Machine-learning estimates, not calculations

## Pd(001) on Si3N4(10−10) (α-silicon nitride structure)
ML-estimated r2SCAN+rVV10 results
remark: this method failed its lab check
work of separation: 2.64 J m-2

## niobium nitride (10-12) (P-6m2)/tungsten disilicide (001) (I4/mmm) junction
ML-estimated r2SCAN+rVV10 results
work of separation: 4.05 J m-2

## iron rhodium (110) (Pm-3m)/barium fluoride (111) (Fm-3m) junction
ML-estimated r2SCAN+rVV10 results
remark: this method failed a lab check: work of separation
work of separation: 0.75 J m-2

## Pna21 BeSiN2(100) on R-3m Ba3P2O8(0001)
ML-estimated r2SCAN+rVV10 results
work of separation: 1.54 J m-2

## P-6m2 WC(10-10) on I4/mmm KrF2(112)
ML-estimated r2SCAN+rVV10 results
remark: this method failed a lab check: work of separation
work of separation: 2.06 J m-2

## La10Si8O3(10-10) (P6/mmm)/beryllium(0001) (P63/mmc) junction
ML-estimated r2SCAN+rVV10 results
work of separation: 2.04 J m-2

## iridium(001)/N-terminated tantalum nitride (10−12) (tungsten carbide structure) interface
ML-estimated r2SCAN+rVV10 results
remark: this method has passed no lab check, and failed one on pairs that react
work of separation: 3.18 J m-2

## Ca4As2O(001) (I4/mmm)/YCuS2(100) (Pnma) junction
ML-estimated r2SCAN+rVV10 results
work of separation: 0.46 J m-2